Values estimated by a neural network for materials that may not exist (not calculations).

1. Mg9ZnIn2 (space group P4/mmm): ML-HSE06 hybrid DFT estimated band gap 0.00 eV
2. InAs₃O₆ (space group P2₁): ML-evGW0 estimated band gap 5.38 eV
3. Sr2CaO2S2 (space group C2/m): ML-HSE06 hybrid DFT estimated band gap 3.62 eV
4. NiBiP₂O₈ (space group P2₁/m): ML-HSE06 hybrid DFT estimated band gap 0.26 eV
5. NiRuS₂O₈ (space group C2/m): ML-HSEsol estimated band gap 2.98 eV
6. W₂V₂O₁₁ (space group R3̄m): ML-HSE06 hybrid DFT estimated band gap 2.35 eV
7. C₂₄H₂₂ClSO₃ (space group P1): ML-HSE06 hybrid DFT estimated band gap 2.75 eV
8. Np₂CeRb₃Te₆ (space group C2/m): ML-HSE06 hybrid DFT estimated band gap 2.00 eV
9. Li5Mg2N3 (space group R-3m): ML-HSE06 hybrid DFT estimated band gap 2.71 eV
10. Rb2LiInB6As3 (space group Ibam): ML-HSE06 hybrid DFT estimated band gap 0.04 eV
11. As₃P₆HPtO₂₅ (space group R3̄): ML-HSE06 hybrid DFT estimated band gap 3.95 eV
12. CaNa₃OF₃ (space group Cc): ML-HSE06 hybrid DFT estimated band gap 4.35 eV